ML-r2SCAN+rVV10 predicts that RbAgGeTe2S (P21/m) has an estimated lowest direct bandgap including spin-orbit interaction of 0.9 eV.
ML-r²SCAN gives AsIn<sub>2</sub>N<sub>2</sub>Y<sub>6</sub> (#12) a crystallographic density D<sub>x</sub> of 5.6 g/cm³.
ML-r2SCAN+rVV10 gives melt-quenched amorphous Sn<sub>0.64</sub>Al<sub>0.36</sub>O<sub>1.82</sub> (remark: a learned potential made the glass) a mean bond length ⟨d⟩ of 1.99 Å.
ML-r²SCAN gives ScSn (#62) an interband ε<sub>2</sub> at 3 eV of 15.
ML-r²SCAN gives Mg<sub>15</sub>Sr<sub>2</sub>Zn<sub>2</sub> (#166) an unscreened free-carrier plasma energy ħω_p of 3.9 eV.
ML-r²SCAN gives Ag<sub>2</sub>AuBa<sub>2</sub> (#38) a B of 32 GPa.
ML-r²SCAN gives As<sub>2</sub>Bi<sub>2</sub>HfNiP<sub>2</sub> (#166) a ρ × λ (worst axis) of 58 ×10⁻¹⁶ Ω m².
ML-r²SCAN predicts that F<sub>7</sub>H<sub>2</sub>O<sub>7</sub>Y<sub>7</sub>Zr (#19) has a hole mass parallel to the c-axis of 7 m_0.
ML-r²SCAN predicts that Ba4Mg3Rh2 (P2/m) has a total DOS at the Fermi energy of 0.7 per eV per atom.
ML-r2SCAN+rVV10 shifted to the HSE06 gap gives CeRb<sub>5</sub>S<sub>6</sub>Sc<sub>4</sub>Te<sub>4</sub> (#13) a real part of the complex refractive index at 589 nm of 2.3.
ML-DD-RSH-CAM predicts that the point defect Co<sub>Al</sub> in Al<sub>2</sub>O<sub>5</sub>Ti (#63) (remark: further charges may be stable) has an E<sub>CBM</sub> - E(0/−) of 2.7 eV.
ML-r2SCAN+rVV10 predicts that the (10-1) facet of O<sub>2</sub>S<sub>2</sub>SiSr<sub>2</sub> (#11) has an estimated surface band gap of 3.6 eV.